GeSi6C7(11-20) surface (P63, #173) by ML-r²SCAN => γ_surf 2.82 J/m²
LiPdF6·Cu2O(121) surface (Imma, #74) by ML-r²SCAN+rVV10 => γ_surf 0.68 J/m²
La3Cu8B6(117) surface (Fmmm, #69) by ML-r²SCAN => γ_surf 1.37 J/m²
CaMg2N2(20-21) surface (P-3m1, #164) by ML-r²SCAN => γ_surf 1.19 J/m²
Mg3BeCdTe3Se4(100) surface (P-1, #2) by ML-r²SCAN+rVV10 => γ_surf 0.37 J/m²
Ni2FeGe(331) surface (Fm-3m, #225) by ML-r²SCAN+rVV10 => γ_surf 1.95 J/m²
Cr2VTe4 (Cm), (001) surface by ML-r²SCAN => γ_surf 0.39 J/m²
RbK2OI(112) surface (P4/mmm, #123) by ML-r²SCAN => γ_surf 0.27 J/m²
Fe3Bi4(20-1) surface (C2/m, #12) by ML-RPBE => γ_surf 0.23 J/m²
Hf2Nb4P3Se4(010) surface (Pbam, #55) by ML-r²SCAN+rVV10 => γ_surf 0.22 J/m²
CrGa4Ge(001) surface (I4/m, #87) by ML-r²SCAN+D4 => γ_surf 0.81 J/m²
KMnAsO4(101) surface (Pnma, #62) by ML-r²SCAN+U => γ_surf 0.56 J/m²